Properties predicted by machine learning for materials that may not exist (not first-principles results):

La2YAuTi4 (space group Amm2) by ML-r2SCAN => imaginary part of the dielectric function at 633 nm 23.9
Sm2Zr2O5S2 (space group I4/mmm), oxygen-on-sulfur antisite, at the allowed chemical potentials that minimize its formation energy by ML-r2SCAN with HSE06 band edges (remark: further charges may be stable) => formation energy (charge +1, Fermi level at VBM) 1.04 eV
InP/In0.5Al0.5As0.8125P0.1875 on InP(001) by ML-HSE06 with spin–orbit coupling => estimated bandgap of In0.5Al0.5As0.8125P0.1875 1.55 eV
CaIr2Ga3 (space group Cmcm) by ML-r2SCAN => interband ε_2 at 0.75 eV 48.1